Estimates for ideal, clean interfaces

According to surrogate r2SCAN+rVV10, orthorhombic Fe₃C (010) grown on orthorhombic CaAg (010) has a work of separation of 2.14 J m⁻².

At the surrogate r2SCAN+rVV10 level, fcc Co (110) grown on hexagonal Sc₅Si₃ (101̄0) shows a work of separation of 3.99 J m⁻².

At the surrogate r2SCAN+rVV10 level, orthorhombic Cr₃C₂ (001) grown on cubic GaAs (110) (remark: this method failed a lab check: work of separation) shows a work of separation of 2.69 J m⁻².

At the surrogate r2SCAN+rVV10 level, Cmcm Pd3S(001) on Pm-3m TiRu(110) shows a work of separation of 3.54 J m⁻².